| formula | symmetry | case | functional | remark | result |
|---|---|---|---|---|---|
| Fe15RuP64 | C2 | - | ML-r2SCAN meta-GGA | - | ε_∞ (r2SCAN) 17.7 |
| amorphous arsenic-tellurium-selenium (14 at.% As, 75 at.% Te and 11 at.% Se) | - | - | ML-r2SCAN+D3 | a learned potential made the glass | formation energy 0.11 eV atom⁻¹ |
| amorphous SiO2/HfO2 interface modified by an oxide layer of 75 at.% Sr and 25 at.% Zr on a cation basis | - | - | ML-r2SCAN meta-GGA | a learned potential made the glass; this method failed a lab check; the HfO2 is largely crystalline | threshold voltage shift -0.946 V |
| cubic Ca5Si7 | Im-3, #204 | - | ML-r2SCAN meta-GGA | - | shear modulus μ 39.1 GPa |
| orthorhombic ZnBe4Se5 | Cmc21, #36 | at 300 K | ML-r2SCAN+rVV10 | - | isotopically pure κ_ph 28.1 W/mK |
| β-Ga2O3/β-Al1.5Ga0.5O3 on β-Ga2O3(−201) | - | - | an ML model of a dielectric-dependent hybrid+SOC | this method failed a lab check | band offset VBM(β-Ga2O3) − VBM(β-Al1.5Ga0.5O3) 0.36 eV |
| rhombohedral B3N2 | R-3c, #167 | - | ML-r2SCAN meta-GGA | without LO-TO splitting | highest phonon wavenumber at q = 0 (without LO–TO splitting) 1320 cm^-1 |
| tetragonal GdNiGa3(105) slab | I4mm, #107 | - | ML-r2SCAN meta-GGA | - | work function 4.00 eV |